Estimated by a model fitted to DFT

Formula & Space group & System & Method & Remark & Result \\
\hline
gallium(III) arsenide & - & Li_Ga-In_Ga pair & estimated HSE & shallow levels aren't counted & charge-state transition level (0/−1) referenced to the VBM 0.09 eV \\
orthorhombic disilicon dinitride oxide & Cmc21 & W_Si-N_O pair & ML-predicted HSE & shallow levels aren't counted & charge-state transition level (0/−1) referenced to the VBM 4.33 eV \\
silicon & - & Cu_i-As_Si pair & estimated HSE & shallow levels aren't counted & charge-state transition level (+1/0) referenced to the VBM 0.76 eV \\
CaF2 & Fm-3m & Se on F's site next to interstitial H & ML-predicted HSE & shallow levels aren't counted & charge-state transition level (+1/0) referenced to the VBM 3.03 eV \\
orthorhombic hafnia & Pca21 & Cr_i-Sc_Hf pair & ML-estimated HSE & shallow levels aren't counted & charge-state transition level (+3/+2) referenced to the VBM 1.51 eV \\
α-quartz SiO2 & P3221 & Ga on Si's site next to Sn on Si's site & ML-HSE & shallow levels aren't counted & charge-state transition level (0/−1) referenced to the VBM 1.58 eV \\
monoclinic HZO & Pc & N_i-Si_Zr pair, an ordered alloy & estimated HSE & shallow levels aren't counted & charge-state transition level (+2/+1) referenced to the VBM 2.26 eV \\
2H-WS2 & P63/mmc & Mg on W's site next to Sb on W's site & surrogate HSE & shallow levels aren't counted & charge-state transition level (−3/−4) referenced to the VBM 1.36 eV \\
C & Fd-3m & Si on C's site next to interstitial Be & ML-HSE & shallow levels aren't counted & charge-state transition level (+1/0) referenced to the VBM 3.26 eV \\
bixbyite indium(III) oxide & Ia-3 & V_In-Cd_In pair & ML-HSE & shallow levels aren't counted & charge-state transition level (+1/0) referenced to the VBM 1.03 eV \\
aluminum nitride & - & W_Al-Mg_Al pair & ML-predicted HSE & shallow levels aren't counted & charge-state transition level (+2/+1) referenced to the VBM 2.06 eV \\
zinc-blende SiGe & F-43m & V_Si-Sn_Ge pair, an ordered alloy & ML-HSE & shallow levels aren't counted & charge-state transition level (0/−1) referenced to the VBM 0.44 eV \\
monoclinic zirconium dioxide & - & V_Zr-Y_Zr pair & surrogate HSE & shallow levels aren't counted & charge-state transition level (−1/−3) referenced to the VBM 2.14 eV \\
cubic scandia & Ia-3 & Li_Sc-Ga_Sc pair & estimated HSE & shallow levels aren't counted & charge-state transition level (+1/0) referenced to the VBM 0.75 eV \\
h-BN & P63/mmc & Sn on B's site next to interstitial Fe & estimated HSE & shallow levels aren't counted & charge-state transition level (+2/+1) referenced to the VBM 1.31 eV \\
rutile SnO2 & P42/mnm & S on O's site next to Zn on Sn's site & ML-HSE & shallow levels aren't counted & charge-state transition level (+2/0) referenced to the VBM 1.73 eV \\
hexagonal lanthana & P-3m1 & K_La-C_La pair & surrogate HSE & shallow levels aren't counted & charge-state transition level (+3/+2) referenced to the VBM 0.48 eV \\
α-aluminum oxide & R-3c & Sc_Al-Li_Al pair & estimated HSE & shallow levels aren't counted & charge-state transition level (+1/0) referenced to the VBM 0.73 eV \\
rhombohedral LaAlO3 & R-3c & Cu on Al's site next to P on Al's site & ML-HSE & shallow levels aren't counted & charge-state transition level (+1/0) referenced to the VBM 2.6 eV \\
diamond-cubic Ge & Fd-3m & B on Ge's site next to interstitial F & estimated HSE & shallow levels aren't counted & charge-state transition level (0/−2) referenced to the VBM 0.58 eV \\
antiferrodistortive STO & - & P_O-La_Ti pair & estimated HSE & shallow levels aren't counted & charge-state transition level (+2/0) referenced to the VBM 2 eV \\
MgO & Fm-3m & Na on Mg's site next to Te on O's site & surrogate HSE & shallow levels aren't counted & charge-state transition level (+1/0) referenced to the VBM 1.81 eV \\
romarchite (stannous oxide) & - & Sc_Sn-Al_Sn pair & ML-HSE & shallow levels aren't counted & charge-state transition level (0/−1) referenced to the VBM 0.56 eV \\
cubic yttria & - & H_i-Be_Y pair & ML-predicted HSE & shallow levels aren't counted & charge-state transition level (+2/+1) referenced to the VBM 0.84 eV \\